Learned estimates of DFT results for possibly hypothetical materials (not simulated directly)

When Cd3Zn5Br16 [P2_1/m, No. 11] is calculated with ML-HSE06 hybrid DFT, the high-frequency dielectric constant is 3.42.
We ran ML-r2SCAN meta-GGA on Rb3Ta3Al2Ga4Te9 [P-1, No. 2] and found that its optical dielectric constant calculated with r2SCAN is 9.2.
When Cs2KYbF6 [I4/mmm, No. 139] is calculated with ML-HSE06 hybrid DFT, the high-frequency dielectric constant is 2.09.
When CuTiF6 [C2/c, No. 15] is calculated with ML-r2SCAN meta-GGA, the high-frequency dielectric constant is 2.87.